formula & symmetry & case & method & remark & result \\
\hline
a-Al$_{2}$O$_{3}$ with a V$_{3}$Zr metal gate & - & - & ML-r²SCAN & a learned potential made the glass; this method failed a lab check & effective work function 3.65 eV \\
RhPb/6H-SiC(0001) stack & - & - & ML-r²SCAN with HSE06 band edges & this method failed a lab check & electron barrier 1.09 eV \\
Ca$_{5}$O$_{8}$ (0001) & R-3m, no. 166 & - & ML-r²SCAN+U & - & ionization potential 5.14 eV \\
LaNbVO$_{6}$ & C2, no. 5 & - & ML-r²SCAN+U+rVV10 & without LO-TO splitting & highest zone-center phonon 756 cm-1 \\
amorphous B$_{0.4}$Ti$_{0.3}$Si$_{0.3}$O$_{0.844}$N$_{0.637}$ & - & - & ML-r²SCAN with HSE06's shift & a learned potential made the glass; this method failed a lab check & estimated Tauc gap 3.44 eV \\
amorphous (Al$_{2}$O$_{3}$)$_{0.299}$(TiO$_{2}$)$_{0.481}$(HfO$_{2}$)$_{0.221}$ & - & - & ML-r²SCAN with HSE06's shift & a learned potential made the glass; this method failed a lab check & estimated Tauc gap 4.28 eV \\
AgAuTe$_{4}$ & P2/m, no. 10 & - & ML-r²SCAN & - & shear modulus 19.8 GPa \\
MoSi-terminated Mo$_{3}$Si(001)/Mg(0001) interface & - & - & ML-r²SCAN+rVV10 & this method failed a lab check & work of separation 2.35 J/m² \\
ordered Ga$_{0.875}$In$_{0.125}$Sb & F-43m, no. 216 & $\mathrm{Sb_{i}}$ & ML-HSE & further charges may be stable & transition level above valence band (+1/0) 0.30 eV \\
CuCoHfTe$_{4}$ & Imma, no. 74 & - & ML-r²SCAN & - & bulk modulus 64 GPa \\
Ca$_{5}$VP$_{4}$ & P1, no. 1 & - & ML-r²SCAN, quasi-harmonic to first order & - & mean linear thermal expansion at 300 K by r2SCAN 12.6 10⁻⁶/K \\
cubic HoTe(100)/orthorhombic AlGaN$_{2}$(100) [wurtzite (11-20)] & - & - & ML-r²SCAN+rVV10 with HSE06 band edges & this method failed a lab check; 4f levels left out & electron barrier 1.56 eV \\
Al-terminated LiAlO$_{2}$(101)/Bi(0001) interface & - & - & ML-r²SCAN+rVV10 with HSE06 band edges & - & electron barrier 3.04 eV \\
MoRh8 & I4/mmm & (001) surface & ML-r²SCAN+rVV10 & - & surface energy 2.94 J/m2 \\
Ta$_{5}$Si$_{3}$/GaN(0001) stack & - & - & ML-r²SCAN & - & interface energy 2.12 J/m² \\
Cmcm YSi(010) on P42/mnm MnO2(110) & - & - & ML-r²SCAN+rVV10 with HSE06 band edges & this method failed a lab check & electron barrier 0.21 eV \\